Source of all values: a machine-learned model estimating the named method's output, not calculations or measurements. Some random noise has been added.

Applied to the Mn interstitial at the plane of contact between Pd<sub>3</sub>Sn and SiGe (110) (remark: an idealized interface), ML-DFT (r2SCAN) gives the bulk-to-interface segregation energy as -2.3 eV.
For an interface between VSi<sub>2</sub> (CrSi2 type) and Ge (001) containing an extra Fe atom between lattice sites (remark: an idealized interface), the segregation energy (dopant energy at the best interface site minus that inside the semiconductor) at the ML-DFT (r2SCAN) level of theory is -3.2 eV.
We consider N substituting for Si placed at the Ti<sub>5</sub>Si<sub>3</sub>-on-SiGe (001) interface (remark: an idealized interface), for which the ML-DFT (r2SCAN) interfacial segregation energy is -4.7 eV.
Note that the ML-DFT (r2SCAN) segregation energy (best interface site versus semiconductor bulk, negative values favour pile-up) for substitutional B at the Si (111) face beneath a layer of RhGa (remark: an idealized interface) is about -0.90 eV.
Checked the ML-DFT (r2SCAN) interfacial segregation energy for Ga occupying one Ge site at the buried interface of Ni<sub>2</sub>Ge-covered Ge (110) (remark: an idealized interface) and got about -0.55 eV.
For N on the Si sublattice located at the Si (001)/V<sub>3</sub>Ir boundary (remark: an idealized interface), the dopant segregation energy (best interface site relative to the semiconductor interior, negative if the interface is preferred) at the ML-DFT (r2SCAN) level of theory is about -1.9 eV.
Applied to an extra Co atom between lattice sites in the interfacial region of CoSi<sub>2</sub>/Ge (110) (remark: an idealized interface), ML-DFT (r2SCAN) gives the segregation energy (negative when the best interface site is more stable than a site inside the semiconductor) as about -2.6 eV.
When a single B atom replacing Si at an interface site in the TaRu/Si (111) stack (remark: an idealized interface) is treated with ML-DFT (r2SCAN), the bulk-to-interface segregation energy is -1.0 eV.
The entry for the Te_Si substitutional defect at the Si (111) face beneath a layer of Cr (bcc) (remark: an idealized interface) records the ML-DFT (r2SCAN) best-site segregation energy (interface minus semiconductor interior) as -1.7 eV.
Result for the Al_i defect at the Ir/Ge (001) interface (remark: an idealized interface), ML-DFT (r2SCAN) level, segregation energy (minimum dopant energy over interface sites minus its energy within the semiconductor): about -3.3 eV.
For reference, the ML-DFT (r2SCAN) interfacial segregation energy (energy at the preferred interface site, taking the semiconductor interior as zero) for an interface between IrO<sub>2</sub> and Si (110) containing one Zn atom in an interstitial position (remark: an idealized interface) is -1.76 eV.
For the Ru_i defect at the boundary between SiGe (110) and a film of LaZn (remark: an idealized interface), ML-DFT (r2SCAN) gives the segregation energy as about -2.20 eV.
